Surrogate-model predictions

Formula, Case, Functional, Remark, Result
Si-I, complex of one Sn atom in place of a host Si atom and Au at a site normally held by Si at nearest-neighbour separation, estimated HSE06, shallow levels aren't counted, 0/-1 ionization level above the VBM 0.67 eV
4H-SiC, Ag on the C site next to P replacing a C atom, ML-HSE06, shallow levels aren't counted, transition level above valence band (0/-1) 1.91 eV
m-HfO2, titanium replacing a hafnium atom beside iodine in place of one oxygen atom, ML-HSE06, shallow levels aren't counted, -2/-3 level relative to the VBM 5.68 eV